single-layer α-In2Se3 (octahedral In down)/RuO2(110) by ML-r²SCAN+rVV10 with HSE06 band edges (remark: this method failed a lab check) => n-type Schottky barrier height 0.10 eV
HfTiP2Au4 (Cmc21), (010) surface by ML-r2SCAN meta-GGA => surface formation energy 0.80 J/m^2
amorphous In12Si25Se63 by ML-r²SCAN+rVV10 (remark: a learned potential made the glass) => per-atom formation energy -0.42 eV per atom
TiTaSbO6 (P-1), O-site vacancy (V_{O}) by ML-r²SCAN with HSE06 band edges (remark: further charges may be stable) => (+/0) charge transition level above the VBM 2.97 eV
Im-3m Cr(111) on P213 PtAl(100) by ML-r²SCAN+rVV10 (remark: this method failed a lab check) => ideal work of separation 3.41 J/m^2
TiN(001) deposited on BeAl2O4(100) (olivine type) by ML-r²SCAN+rVV10 with HSE06 band edges => n-type Schottky barrier height 4.29 eV
Sr3Au2Sn (P4/mmm), Au vacancy migration, path: the easiest by ML-r²SCAN on a learned potential's paths => migration barrier 0.96 eV
Zr3TaCuC3 (Pna2_1) by ML-r2SCAN meta-GGA => G-modulus 113 GPa
Sm2CrO6 (C2/c) by ML-r2SCAN meta-GGA => mh* 2.90 mₑ
monolayer SnSe on Ni(110) by ML-r²SCAN+rVV10 => unrelaxed separation energy per unit area 3.41 J/m^2
CaMg3Si4O12 (C2) by ML-HSE06 hybrid DFT => predicted band-gap energy 6.84 eV
Mg2Zn3SeO4 (I-4m2), Se-site vacancy (V_{Se}) by ML-r²SCAN with HSE06 band edges (remark: further charges may be stable) => (0/-) charge transition level above the VBM 2.92 eV
V2C/Si(001), with segregated Ge by ML-r²SCAN with HSE06 band edges (remark: this method failed a lab check) => n-type Schottky barrier height 0.48 eV
CeYHf5Zr5N12 (P4/nmm) by ML-r2SCAN meta-GGA => incompressibility 241 GPa
monolayer GeS on Co(0001) by ML-r²SCAN+rVV10 => unrelaxed separation energy per unit area 2.47 J/m^2
K2Pd3Se4 (Fddd) by ML-r²SCAN and r²SCAN+rVV10 => electronic dielectric constant 7.91